Estimates for ideal, clean interfaces

1. Zr2InN(10-10) covered by Sm(0001): estimated r²SCAN+rVV10 ideal work of separation 1.97 J/m²